formula	symmetry	case	method	remark	result
Y-Pd-Au compound Y₃Pd₇Au₂	R-3m, rhombohedral	(10-14) slab	ML-DFT (r2SCAN)	-	γ_surf 1.39 J/m2
InAs/In₀.₇₅Ga₀.₂₅As₀.₉₃₇₅P₀.₀₆₂₅ heterostructure, (001) orientation, at the in-plane lattice constant of In₀.₄₆Al₀.₅₄As	-	-	ML-HSE06+SOC	this method failed a lab check	valence band step from In₀.₇₅Ga₀.₂₅As₀.₉₃₇₅P₀.₀₆₂₅ to InAs 0.11 eV
SrU₂Si₂P₂S₇	Cmc2₁, orthorhombic	-	ML-r²SCAN+rVV10	-	shear modulus 20.7 GPa
CaMg2Ni9	R-3m	-	ML-DFT (r2SCAN)	-	unscreened plasma frequency 3.63 eV